Estimates for ideal, clean interfaces

YIr$_{2}$(110) with a NdPt$_{2}$(110) overlayer by ML-predicted r2SCAN+rVV10 → W$_{sep}$ 4.5 J/m2
Ni$_{3}$Ge(100) with a Mo$_{5}$Si$_{3}$(100) overlayer by ML-predicted r2SCAN+rVV10 → W$_{sep}$ 5.5 J/m2
P63/mmc Nb4AlC3(0001) on P42/n Zr3Ge(100) by ML-predicted r2SCAN+rVV10 → W$_{sep}$ 3.5 J/m2
BaAgSb(11$\bar{2}$0) with a La$_{2}$BiO$_{2}$(103) overlayer by ML-predicted r2SCAN+rVV10 (remark: this method failed a lab check: work of separation) → W$_{sep}$ 0.8 J/m2